hexagonal Co (0001) on a rhombohedral Sr2NI (0001) substrate
functional: ML-r2SCAN+rVV10
interface dipole: 1.07 eV

tetragonal HfSiS (001) on a tetragonal CuInTe2 (110) substrate
functional: ML-r2SCAN+rVV10
interface dipole: 0.07 eV